# Approximate values from a learned model for known or invented materials (not simulated directly)

ML-r2SCANh run on Fr2MgFe(CN)6 (Fm-3m) finished: predicted band gap = 5.53 eV
ML-DFT-r2SCAN run on a-Ge0.74Ti0.24Sr0.02O1.98 (remark: a learned potential made the glass) finished: predicted gap with tail states = 3.50 eV
ML-r2SCAN+rVV10 run on a-Sb0.37Ge0.37Te0.18Si0.08 (remark: a learned potential made the glass) finished: density = 5.53 g/cm³
ML-DFT-r2SCAN run on silver gallium sulfide AgGaS2 (I-42d), (102) slab, from the bulk band edges finished: ionization energy = 6.06 eV
ML-DFT-r2SCAN run on MoCr2 (Fd-3m), Cr and Mo on each other's sites, charge: 0 finished: energy to exchange two nearby atoms = 0.66 eV
ML-r2SCAN+rVV10 run on a-Si0.45Ca0.32B0.23O1.56 (remark: a learned potential made the glass) finished: formation energy = -3.02 eV/atom
ML-DFT-r2SCAN run on yttrium gallium sulfide Y4GaS3 (P4/mmm) finished: phonon-limited resistivity at 300 K = 30.6 μΩ cm
ML-DFT-r2SCAN run on GdNi4O(BO3)3 (Cm) finished: mean electron mass = 14.8 m_e
ML-r2SCAN+rVV10 run on C5H8N4OS (100) surface (P21/c) finished: ionization energy = 5.48 eV
ML-DFT-r2SCAN run on hafnium iron fluoride Hf2Fe3F17 (Cm) finished: electronic permittivity by r2SCAN = 2.56
ML-DFT-r2SCAN run on a-Sn0.78Mg0.22Ox (remark: a learned potential made the glass) finished: static dielectric constant = 14.0
ML-r2SCAN with hybrid band edges run on amorphous Lu0.9Ti0.1O1.55 on GaN (remark: a learned potential made the glass; this method failed a lab check) finished: electron barrier = 1.46 eV
ML-HSE06+SOC run on junction between InAs1−xPx (x = 0.8125) and InxAl1−xAs (x = 0.0625), (001) orientation, at the in-plane lattice constant of AlAs (remark: this method failed a lab check) finished: electron barrier from the first layer into the second = 0.45 eV
ML-r2SCAN+rVV10 run on Ho3Zr9Ge6Te2As4 (I4/mmm) finished: shear modulus = 61 GPa
ML-r2SCAN+rVV10 run on PtSnS4 (I4/mmm), (001) surface finished: surface energy = 0.22 J/m2
ML-DFT-r2SCAN run on TiTe on Ge(001) finished: interface energy = 0.42 J/m²